Estimates, from a fitted model

compound | ML-estimated volume per atom [Å³]
NaSC₄O₃F₉: 13.4
Cd5H6Se8O30: 13.1
CdClF: 18.0
Co₄Na₈NiO₁₂Rb₆: 17.3
PrAu₃Sn₇ (R3̄c, no. 167): 24
Ho₀.₉₂Y₀.₀₈Ga (Pm3̄m, no. 221): 23
Na(CH)₃ (Fm3̄m, no. 225): 10.5
AlCo₃H₉: 6.5
CaAg₂Hg₂: 22
K₂Gd₂As₂O₉: 15.3
BiC₂Mn₂N₅: 13.1
TlH₆C₃PO₇: 11.2
La₂Ir: 29
ScRu6Ge6: 14.9
CdH₃BrO₅: 12.1
Cs₂PtFe(CN)₆: 18.4